Calculated results with some random noise added

monoclinic HfO2, H_i–N_O / approximate HSE06 hybrid DFT (remark: the host may rearrange around N_O–H_i(+5); N_O–H_i(+5) may not be converged) / (5+/2+) level relative to the valence band maximum 1.08 eV